Estimates for ideal, clean interfaces

Q: What does estimated r2SCAN+rVV10 give for SrCO₃(101)/NiSi₃P₄(100)?
A: The W_sep is 0.64 J m-2.

Q: What does estimated r2SCAN+rVV10 give for Ga(001)/Gd₂BiO₂(103)?
A: The W_sep is 1.07 J m-2.

Task: estimate the estimated r2SCAN+rVV10 result for ScGe(111)/NiSi(001).
Answer: W_sep 2.58 J m-2

Task: estimate the estimated r2SCAN+rVV10 result for Nb₂C(011̄1) (anti-CdI2 type) covered by Pt₃Sn(111) (remark: this method has passed no lab check, and failed one on pairs that react).
Answer: W_sep 3.46 J m-2

Q: What does estimated r2SCAN+rVV10 give for I-42d CuAlS2(101) on P-4m2 AlInAs2(112) [zincblende (110)]?
A: The W_sep is 0.8 J m-2.

Q: What does estimated r2SCAN+rVV10 give for P6/mmm ThNi2(10-10) on Im-3m Ta(100)?
A: The W_sep is 5.21 J m-2.

Task: estimate the estimated r2SCAN+rVV10 result for hexagonal ZnS(101̄0)/HfS₂(0001).
Answer: W_sep 0.28 J m-2

Task: estimate the estimated r2SCAN+rVV10 result for V(100)/Mg(101̄1).
Answer: W_sep 2.62 J m-2